{"compound": "amorphous Sn16.1In12.3Zn8.8Hf1.1O61.7", "method": "ML-r2SCAN+rVV10", "remark": "a learned potential made the glass", "mass per unit volume [g/cc]": 6.65}
{"compound": "amorphous La55Si45 oxynitride with 28% N", "method": "ML-r2SCAN+rVV10", "remark": "a learned potential made the glass", "mass per unit volume [g/cc]": 5.07}
{"compound": "amorphous Mg53Te47", "method": "ML-r2SCAN+rVV10", "remark": "a learned potential made the glass", "mass per unit volume [g/cc]": 4.11}
{"compound": "amorphous Zn22.2In17Ge4.4O56.4", "method": "ML-r2SCAN+rVV10", "remark": "a learned potential made the glass", "mass per unit volume [g/cc]": 6.06}
{"compound": "amorphous Nb20Te73Se7", "method": "ML-r2SCAN+rVV10", "remark": "a learned potential made the glass", "mass per unit volume [g/cc]": 5.52}
{"compound": "amorphous Sn83Mo10Ga7 oxide", "method": "ML-r2SCAN+rVV10", "remark": "a learned potential made the glass", "mass per unit volume [g/cc]": 6.40}
{"compound": "amorphous Y66Al34 oxide", "method": "ML-r2SCAN+rVV10", "remark": "a learned potential made the glass", "mass per unit volume [g/cc]": 4.57}
{"compound": "amorphous copper-zirconium-phosphorus (62 at.% Cu, 19 at.% Zr and 19 at.% P)", "method": "ML-DFT (r2SCAN)", "remark": "a learned potential made the glass", "mass per unit volume [g/cc]": 7.40}
{"compound": "amorphous Ba16.5Si14.9B6La2.8O59.7", "method": "ML-r2SCAN+rVV10", "remark": "a learned potential made the glass", "mass per unit volume [g/cc]": 4.25}
{"compound": "amorphous Si30.4B4.4Al1.8O50.1N13.3", "method": "ML-r2SCAN+rVV10", "remark": "a learned potential made the glass", "mass per unit volume [g/cc]": 2.36}
{"compound": "amorphous Ga20.6Hf10.3Zn8.7O60.3", "method": "ML-r2SCAN+rVV10", "remark": "a learned potential made the glass", "mass per unit volume [g/cc]": 6.54}
{"compound": "amorphous B45.2O29.1N25.8", "method": "ML-r2SCAN+rVV10", "remark": "a learned potential made the glass", "mass per unit volume [g/cc]": 2.08}
{"compound": "amorphous Zn35.8La11.3O52.8", "method": "ML-r2SCAN+rVV10", "remark": "a learned potential made the glass", "mass per unit volume [g/cc]": 5.82}
{"compound": "amorphous iron-nickel-silicon (62 at.% Fe, 7 at.% Ni and 31 at.% Si)", "method": "ML-DFT (r2SCAN)", "remark": "a learned potential made the glass", "mass per unit volume [g/cc]": 6.73}
{"compound": "amorphous Al30.2Mg9.6Y2.1O58.1", "method": "ML-r2SCAN+rVV10", "remark": "a learned potential made the glass", "mass per unit volume [g/cc]": 3.20}
{"compound": "amorphous Zn68Ga16In8Si8 oxide", "method": "ML-r2SCAN+rVV10", "remark": "a learned potential made the glass", "mass per unit volume [g/cc]": 5.30}
{"compound": "amorphous Ge40Ag14Sb16Te30", "method": "ML-r2SCAN+rVV10", "remark": "a learned potential made the glass", "mass per unit volume [g/cc]": 6.10}
{"compound": "amorphous lanthanum-magnesium-boron (31 at.% La, 5 at.% Mg and 64 at.% B)", "method": "ML-DFT (r2SCAN)", "remark": "a learned potential made the glass", "mass per unit volume [g/cc]": 5.53}
{"compound": "amorphous iron-tantalum-boron (63 at.% Fe, 11 at.% Ta and 26 at.% B)", "method": "ML-DFT (r2SCAN)", "remark": "a learned potential made the glass", "mass per unit volume [g/cc]": 8.96}
{"compound": "amorphous Zn33.3Ge11.1O55.6", "method": "ML-r2SCAN+rVV10", "remark": "a learned potential made the glass", "mass per unit volume [g/cc]": 5.20}
{"compound": "amorphous Si17.2Al15.7Pb4.5O62.5", "method": "ML-r2SCAN+rVV10", "remark": "a learned potential made the glass", "mass per unit volume [g/cc]": 3.34}
{"compound": "amorphous Si30.4B3.5Al2.7La2.3O35.4N25.6", "method": "ML-r2SCAN+rVV10", "remark": "a learned potential made the glass", "mass per unit volume [g/cc]": 2.92}
{"compound": "amorphous germanium-phosphorus-tellurium-selenium (49 at.% Ge, 6 at.% P, 20 at.% Te and 25 at.% Se)", "method": "ML-r2SCAN+rVV10", "remark": "a learned potential made the glass", "mass per unit volume [g/cc]": 5.02}
{"compound": "amorphous Ta14.4Ti9.6Nb6O70.1", "method": "ML-r2SCAN+rVV10", "remark": "a learned potential made the glass", "mass per unit volume [g/cc]": 5.92}